crystal & space group & method & r2SCAN band gap without spin-orbit coupling [eV] \\
\hline
C$_8$H$_{18}$BCl$_2$NO$_2$ & P$\bar{1}$ & ML-r²SCAN & 5.31 \\
La$_2$ZnS$_4$ (lanthanum zinc sulfide) & Fd$\bar{3}$m & ML-r²SCAN & 0.98 \\
C$_{16}$H$_{13}$ClO$_3$S & P$\bar{1}$ & ML-r²SCAN & 3.42 \\
K$_3$BaGe$_2$Br$_9$ & P$\bar{3}$m1 & ML-r²SCAN & 2.28 \\
ordered Pb$_5$Br$_8$Cl$_3$ & C2/c & ML-r²SCAN & 2.32 \\
CdBeS$_2$ (cadmium beryllium sulfide) & Pmc2$_1$ & ML-r²SCAN & 2.67 \\
CaCd$_5$O$_6$ (calcium cadmium oxide) & C2/m & ML-r²SCAN & 0.69 \\
Sc$_2$O(SeO$_3$)$_2$ & P1 & ML-r²SCAN & 3.80 \\
N$_{22}$Cs$_4$F$_8$O$_2$ & P$\bar{1}$ & ML-r²SCAN & 3.31 \\
TaAl$_2$SbS$_8$ & P3m1 & ML-r²SCAN & 0.22 \\
Fr$_6$Th$_3$Sb$_2$As$_4$O$_{24}$ & P2/m & ML-r²SCAN & 3.31 \\
CuGa$_3$P$_2$Po$_2$ & P$\bar{4}$m2 & ML-r²SCAN & 0.19 \\